Calculated results with some random noise added

BN (F-43m), migration of interstitial C, zinc-blende, charge 0 by approximate HSE06 -> migration barrier (in all three dimensions) 1.5 eV
GeO2 (P3121), +1 state of the interstitial Cl atom, α-quartz by approximate r2SCAN -> migration barrier (along [0 0 1]) 1.16 eV
wurtzite ZnO, Sb atom at an interstitial site in charge state +3 by approximate r2SCAN (remark: In r2SCAN a form with the displaced host atom further from the guest, or the host further rearranged, lies up to 0.3 eV below the lowest compact form) -> migration enthalpy (within the (0 0 1) plane) 0.97 eV
AlN, diffusing Pt interstitials in charge state 0, wurtzite by approximate r2SCAN -> long-range migration barrier (within the (0 0 1) plane) 1.41 eV
Al2O3 (R-3c), interstitial Pt diffusion, corundum, charge 0 by approximate r2SCAN (remark: r2SCAN's barrier changed by +0.32 eV from the smaller supercell to the larger, so it may not be converged in the cell's size) -> migration enthalpy (in all three dimensions) 1.29 eV
CoSi2 (Fm-3m), interstitial C, fluorite-type by approximate r2SCAN (remark: The final single points moved r2SCAN's barrier by -0.31 eV, so it depends on the k-points, or on which electronic state a run finds; In r2SCAN a form with the displaced host atom further from the guest, or the host further rearranged, lies up to 0.5 eV below the lowest compact form) -> energy barrier for diffusion (excluding formation) (at least along [0 1 1]) 1.06 eV
HfSiO4 (I41/amd), Co_int^+1, zircon-type, unpaired electrons: 2 by approximate r2SCAN (remark: By the program's test, r2SCAN's top is a crossing of two electronic states, and not a smooth saddle) -> migration barrier (along [0 0 1]) 0.09 eV
C1 Si1 (F-43m), vanadium diffusing interstitially, 3C, charge state +2, unpaired electrons: 3 by approximate r²SCAN (remark: If the spin changes on the way, to 1 unpaired electrons, the barrier in r2SCAN could be as low as 2.49 eV; If the spin changes on the way, to 1 unpaired electrons, the barrier in HSE06 could be as low as 2.58 eV) -> 3D migration barrier 3.2 eV
TiSi2 (Fddd), Al on Ti moving with a neighbouring V_Ti, C54 by approximate r2SCAN -> migration barrier (within the (0 0 1) plane) 3.66 eV
polar orthorhombic HfO2, diffusing Mn interstitials carrying total charge +3, unpaired electrons: 4 by approximate HSE06 (remark: r2SCAN's barrier changed by +0.44 eV from the smaller supercell to the larger, so it may not be converged in the cell's size) -> migration energy (along [0 0 1]) 2.68 eV
La2O3, Si atom at an interstitial site [0], hexagonal by approximate r2SCAN -> kinetic barrier to long-range diffusion (within the (0 0 1) plane) 1.1 eV
GaP (F-43m), migration of interstitial Ti, zinc-blende, charge +1, unpaired electrons: 3 by approximate HSE06 -> kinetic barrier to long-range diffusion (in all three dimensions) 1.52 eV
Au, Mn substituting Au and migrating via a Au vacancy, fcc by approximate r2SCAN -> migration barrier (in all three dimensions) 0.29 eV
Cu (Fm-3m), diffusing O interstitials, fcc by approximate r2SCAN -> migration barrier (in all three dimensions) 0.51 eV
wurtzite GaN, diffusing Hf interstitials, q = +2 by approximate r2SCAN (remark: In r2SCAN a form with the displaced host atom further from the guest, or the host further rearranged, lies up to 0.1 eV below the lowest compact form) -> migration barrier (within the (0 0 1) plane) 2.18 eV